Estimates for ideal, clean interfaces

Q: What does ML-r2SCAN+rVV10 give for magnesium tungstate (110) [P2/c]/lithium oxide (111) [Fm-3m]?
A: The work of interfacial separation is 0.65 J m-2.

Q: What does ML-r2SCAN+rVV10 give for Ti2AlC(0001) [P63/mmc]/zinc monoantimonide (010) [Pbca] (remark: this method failed a lab check: work of separation)?
A: The work of interfacial separation is 2.95 J m-2.

Q: What does ML-r2SCAN+rVV10 give for R-3m CuAlO2(01-12) on P21/c TaON(111)?
A: The work of interfacial separation is 1.44 J m-2.

Q: What does ML-r2SCAN+rVV10 give for titanium monoxide (20-1) [C2/m]/YCo5(0001) [P6/mmm]?
A: The work of interfacial separation is 3.12 J m-2.

Q: What does ML-r2SCAN+rVV10 give for potassium(100) [Im-3m]/iridium monosilicide (011) [Pnma]?
A: The work of interfacial separation is 1.37 J m-2.

Q: What does ML-r2SCAN+rVV10 give for LaCuO3(11-20) [R-3c]/germanium telluride (100) [Fm-3m] (remark: this method failed a lab check: work of separation)?
A: The work of interfacial separation is 1.73 J m-2.

Q: What does ML-r2SCAN+rVV10 give for platinum manganese (001) [P4/mmm]/potassium zinc fluoride (100) [Pm-3m] (remark: this method failed a lab check: work of separation)?
A: The work of interfacial separation is 1.4 J m-2.

Q: What does ML-r2SCAN+rVV10 give for Fd-3m ZnRh2O4(100) on Fm-3m NaCl(100)?
A: The work of interfacial separation is 0.69 J m-2.

Q: What does ML-r2SCAN+rVV10 give for vanadium(110) [Im-3m]/zirconium ditelluride (0001) [P-3m1]?
A: The work of interfacial separation is 1.75 J m-2.

Q: What does ML-r2SCAN+rVV10 give for palladium silicide (11-21) [P-62m]/platinum(100) [Fm-3m]?
A: The work of interfacial separation is 4 J m-2.

Q: What does ML-r2SCAN+rVV10 give for Cmc21 WP2(021) on I4/mmm NbGa3(101)?
A: The work of interfacial separation is 2.24 J m-2.

Q: What does ML-r2SCAN+rVV10 give for Pm-3m NdCd(100) on C2/m TaTe2(20-1)?
A: The work of interfacial separation is 1.79 J m-2.

Q: What does ML-r2SCAN+rVV10 give for scandium antimonide (100) [Fm-3m]/zirconium nitride (100) [Fm-3m]?
A: The work of interfacial separation is 1.28 J m-2.

Q: What does ML-r2SCAN+rVV10 give for magnesium orthosilicate (100) [Pnma]/beryllium oxide (11-20) [P63mc]?
A: The work of interfacial separation is 0.93 J m-2.

Q: What does ML-r2SCAN+rVV10 give for Im-3m Mo(111) on P63/mmc Sr(0001)?
A: The work of interfacial separation is 2.35 J m-2.

Q: What does ML-r2SCAN+rVV10 give for CuZn(110) on Ta2C(01−12) (anti-CdI2 structure) (remark: this method has passed no lab check, and failed one on pairs that react)?
A: The work of separation (WoS) is 3.43 J m-2.